Estimates from a network trained on simulations for materials that may not exist (not calculations):

CaGdCuSeS2 [Cmcm, orthorhombic], (011) surface; ML-r2SCAN; valence band maximum below the vacuum level: 5.08 eV
Sr3Ba5Mn8O24 [Pmc21], (110) surface; ML-r2SCAN; valence band maximum below the vacuum level: 4.58 eV
Mn2SnO4 [P4122, tetragonal], (110) surface; ML-r2SCAN; valence band maximum below the vacuum level: 4.49 eV
K7CuTa8O24 [P4mm, tetragonal], (113) surface; ML-r2SCAN; valence band maximum below the vacuum level: 4.46 eV
Ba6Sb2Se3 [R-3c], (11-20) surface; ML-r2SCAN; valence band maximum below the vacuum level: 2.96 eV
NaTlZnF6 [P-31c, trigonal], (10-12) surface; ML-r2SCAN; valence band maximum below the vacuum level: 8.46 eV
Li2ZnSiC2 [I-42d], (110) surface; ML-r2SCAN; valence band maximum below the vacuum level: 3.59 eV
K2W3O8F4 [C2, monoclinic], (001) surface; ML-r2SCAN; valence band maximum below the vacuum level: 7.56 eV
Ni2PdO4 [Pbam, orthorhombic], (110) surface; ML-r2SCAN; valence band maximum below the vacuum level: 5.52 eV
Cs2LiGaAs2 [Ibam], (010) surface; ML-r2SCAN; valence band maximum below the vacuum level: 1.44 eV
Ba2Sb2Se5 [P212121], (011) surface; ML-r2SCAN; valence band maximum below the vacuum level: 4.79 eV
K2CaCeO4 [P2/m, monoclinic], (10-1) surface; ML-r²SCAN+U; valence band maximum below the vacuum level: 3.91 eV
Rb6Ge2O7 [P21/c, monoclinic], (10-2) surface; ML-r2SCAN; valence band maximum below the vacuum level: 3.44 eV
PtS2 [Pnnm, orthorhombic], (101) surface; ML-r2SCAN; valence band maximum below the vacuum level: 5.65 eV
NbB3O6 [Pm, monoclinic], (001) surface; ML-r2SCAN; valence band maximum below the vacuum level: 5.70 eV
zinc-blende MgO, (210) surface; ML-r²SCAN+rVV10; valence band maximum below the vacuum level: 5.31 eV
MgCr2O4 [Fd-3m], (211) surface; ML-r²SCAN+rVV10; valence band maximum below the vacuum level: 4.59 eV
Ga5O6(LuO3) [Cmc21], (010) surface; ML-r2SCAN; valence band maximum below the vacuum level: 7.09 eV
Hf2N2ICl [P21/m, monoclinic], (001) surface; ML-r2SCAN; valence band maximum below the vacuum level: 6.27 eV
RbHf4Ta2N9 [P-1, triclinic], (001) surface; ML-r2SCAN; valence band maximum below the vacuum level: 3.16 eV
SrMg2S3O12 [R-3c, rhombohedral], (10-14) surface; ML-r2SCAN; valence band maximum below the vacuum level: 7.25 eV
CsBrF [Cmcm], (120) surface; ML-r²SCAN+rVV10; valence band maximum below the vacuum level: 5.62 eV
PbCd2HfO6 [P21/c], (001) surface; ML-r2SCAN; valence band maximum below the vacuum level: 6.03 eV
Ca7CdMg16Sb16 [C2/m, monoclinic], (20-1) surface; ML-r2SCAN; valence band maximum below the vacuum level: 3.96 eV
Bi2Hg2O5 [P-3m1, trigonal], (0001) surface; ML-r²SCAN+D4; valence band maximum below the vacuum level: 5.67 eV
AgBeBO3 [P21/c, monoclinic], (010) surface; ML-r2SCAN; valence band maximum below the vacuum level: 5.63 eV
Cu3Nb2O8 [R-3], (0001) surface; ML-r²SCAN+rVV10; valence band maximum below the vacuum level: 7.06 eV
C-type Yb2Si2O7, (31-1) surface; ML-r2SCAN; valence band maximum below the vacuum level: 6.44 eV
BaGeSe3 [C2/m, monoclinic], (201) surface; ML-r2SCAN; valence band maximum below the vacuum level: 5.29 eV
Ti3Fe2Cu2Mo4O20 [C2/c], (10-1) surface; ML-r²SCAN+U+rVV10; valence band maximum below the vacuum level: 5.65 eV
Be2AlSbO6 [R-3], (11-20) surface; ML-r2SCAN; valence band maximum below the vacuum level: 7.50 eV
Cd2AuSbS4 [P-3m1], (0001) surface; ML-r2SCAN; valence band maximum below the vacuum level: 5.37 eV